Calculated results with some random noise added

Crystal; Symmetry; System; Theory; (2-/-) charge transition level above the VBM [eV]
C; Fd-3m; vacancy of C next to a vacancy of C; approximate hybrid DFT (HSE06); 2.85